Calculated results with some random noise added

At the approximate HSE06 level, Ta in place of one Hf atom beside Al at a Hf site in HfO2 in Pca21 shows a transition level above valence band (0/-1) of 5.13 eV.

According to approximate HSE06, the nearest-neighbour pair of the B-on-Si substitution and a vacant Si site in 4H-SiC in P63mc (remark: B_Si–v_Si(0) can rearrange into a lower defect; B_Si–v_Si can rearrange into a lower defect; v_Si can rearrange into a lower defect) has a complex binding energy with E_F at the valence band's top of 1.06 eV.

At the approximate HSE06 level, a nearest-neighbor pair of yttrium replacing an aluminum atom and a F_O substitution in alpha-Al2O3 shows a binding energy evaluated at the valence band's top of 0.07 eV.